The numbers that follow are not calculations or measurements: all are machine-learned estimates of what the specified method would give. Some random noise has been added.

The binding energy of the complex (positive means attraction) for neutral defects obtained with surrogate HSE06 hybrid DFT for the germanium–titanium complex (Ge_Si–Ti_i) in diamond cubic Si (No. 227) is about 0.4 eV.
[surrogate HSE06 hybrid DFT] The binding energy E$_{b}$ for neutral pair from neutral constituents (positive if bound) for the La-Mg pair (La$_{Si}$–Mg$_{Si}$) in zinc-blende SiGe (ordered alloy structure) is 0.74 eV.
Estimated total binding energy for a dopant-vacancy complex of composition Bi2Sn2V in diamond cubic Si (Fd-3m) (remark: all defects neutral) (surrogate HSE06 hybrid DFT): 5.0 eV.
Evaluating the trapping energy (energy released when the neutral cluster binds one more neutral interstitial) for interstitial Li bound to a cluster of three B substituted next to a vacancy in diamond-cubic Ge (#227) with surrogate HSE06 hybrid DFT gives 2.2 eV.
According to surrogate HSE06 hybrid DFT, the binding energy (positive if they attract) (between neutral defects) for Zr on Ge's site next to interstitial Li in diamond-cubic Ge (Fd-3m) equals 1.15 eV.
Within the surrogate HSE06 hybrid DFT approximation, the total binding energy (energy released on assembling the neutral cluster from isolated neutral defects) for the vacancy-centred BeP3V cluster in diamond-cubic Ge takes the value 5.0 eV.
When a Ca(Si)-Pt(Si) pair in zinc-blende SiGe (ordered arrangement of the alloy atoms) is treated with surrogate HSE06 hybrid DFT, the binding energy of the complex (positive means attraction) for neutral defects is 0.81 eV.
The surrogate HSE06 hybrid DFT interstitial binding energy (relative to the existing neutral cluster and a distant neutral interstitial, positive if bound) for the defect in diamond cubic Si (Fd-3m) made by adding an interstitial Ni atom to a vacancy whose nearest neighbours include four S is 0.2 eV.
Result for the vacancy-centred Bi3BeV cluster in germanium (Ge), surrogate HSE06 hybrid DFT level, vacancy-dopant cluster binding energy (amount by which the neutral cluster lies below all its isolated neutral parts): about 5.50 eV.
Here the binding energy (positive if they attract) (between neutral defects) for W on Si's site next to interstitial Co in diamond cubic Si (Fd-3m) is given by surrogate HSE06 hybrid DFT as 1.6 eV.
Entry for oxygen on the germanium site next to scandium in an interstitial position (O(Ge)–Sc(i)) in zinc blende Si0.5Ge0.5 (ordered mixed crystal): surrogate HSE06 hybrid DFT binding energy (positive if they attract) (between neutral defects) = 2.6 eV.
For the Cd-Sc pair (Cd_Ge–Sc_Ge) in zinc-blende Si0.5Ge0.5 (F-43m, #216, an ordered alloy), surrogate HSE06 hybrid DFT gives the binding energy (positive if they attract) (between neutral defects) as 0.8 eV.
The entry for Sc on Si's site next to Te on Si's site in diamond cubic Si (Fd-3m) records the surrogate HSE06 hybrid DFT binding energy E_b (energy cost of separating the pair) for neutral pair from neutral constituents as 3.0 eV.
Surrogate HSE06 hybrid DFT predicts the complex binding energy (isolated defects minus complex) for neutral defects for a Co substitutional neighboring a Li interstitial defect in germanium to be about 1.2 eV.
